ML-r²SCAN+rVV10 gives a Pd (111) contact to ML Sb2Te3 an unrelaxed work of separation W_sep of 1.9 J m-2.